crystal & space group & case & functional & remark & result \\
\hline
gallium telluride Ga7Te10 & R32, #155 & - & ML-r2SCAN & without LO-TO splitting & highest optical phonon frequency at Γ 247 cm-1 \\
In12SnGa11Se36 & P3m1 & - & ML-HSE06+D3 & - & estimated band gap Eg 0.5 eV \\
cerium zinc molybdenum nitride Ce4Zn3MoN8 & C2/m, #12 & - & ML-PBEsol & - & elastic shear modulus 73 GPa \\
(100) WSbEr surface & C2/m, #12 & - & an ML model of the study of adsorption in HSE06 (starting from r2SCAN+rVV10's structures) & - & H adsorption energy (HSE06) -0.6 eV \\
Cu6Sn5(001) [C2/c] on top of MoO3(100) [Pnma] & - & - & ML-r2SCAN+rVV10 & this method failed a lab check & ideal work of separation (W_sep) 0.8 J/m² \\
mercury zirconium oxide HgZrO3 & Pbam, #55 & Hg vacancy hopping, ion charge: 2, path: the easiest & ML-r2SCAN on a learned potential's paths & - & barrier height for migration 1.7 eV \\
CeTiO3Br & C2/m & - & ML-r2SCAN+U & - & formation energy per atom -3.3 eV/atom \\
amorphous Ta71Y29 oxynitride with 50% N & - & - & ML-r2SCAN+rVV10 & a learned potential made the glass & formation energy relative to the pure elements -2.4 eV/atom \\